Approximate values from a learned model for known or invented materials

[ML-r2SCAN] InTiO3 (P-31m): directionally averaged lattice thermal conductivity κl at 300 K for a monoisotopic composition (Peierls–Boltzmann equation, r2SCAN) = 11.4 W/mK
[ML-r2SCAN+D4] MnCrSe2 (C2/m): directionally averaged lattice thermal conductivity κl at 300 K for a monoisotopic composition (Peierls–Boltzmann equation, r2SCAN) = 3.17 W/mK
[ML-r2SCAN+rVV10] MgSe2 (Pa-3), at 300 K: lattice contribution to thermal conductivity in the isotopically pure limit = 7.9 W/mK
[ML-r2SCAN+U] K2Rb2PbO5 (P-1), at 300 K: lattice contribution to thermal conductivity in the isotopically pure limit = 0.87 W/mK
[ML-r2SCAN] Ca2Y4MnNbN8 (C2/c), at 300 K: lattice contribution to thermal conductivity in the isotopically pure limit = 6.2 W/mK
[ML-r2SCAN] Ba3GeP3ClO12 (Cmmm), temperature: 300: directionally averaged lattice thermal conductivity κl at 300 K for a monoisotopic composition (Peierls–Boltzmann equation, r2SCAN) = 1.61 W/mK
[ML-r2SCAN+rVV10] potassium gallium disulfide (C2/c), at a temperature of 300 K: lattice contribution to thermal conductivity in the isotopically pure limit = 1.68 W/mK
[ML-r2SCAN] Ca2NaPdO6 (R3), at a temperature of 300 K: lattice contribution to thermal conductivity in the isotopically pure limit = 5.3 W/mK
[ML-r2SCAN+U] barium cobalt tantalate (P-3m1), at a temperature of 300 K: lattice contribution to thermal conductivity in the isotopically pure limit = 5.5 W/mK
[ML-r2SCAN] Fr2PtF6 (I4122), at a temperature of 300 K: lattice contribution to thermal conductivity in the isotopically pure limit = 0.69 W/mK
[ML-r2SCAN+rVV10] MgZn2As2 (I41/acd): directionally averaged lattice thermal conductivity κl at 300 K for a monoisotopic composition (Peierls–Boltzmann equation, r2SCAN) = 1.57 W/mK
[ML-r2SCAN] Au3Sn5As6 (I-43m), at 300 K: lattice contribution to thermal conductivity in the isotopically pure limit = 0.40 W/mK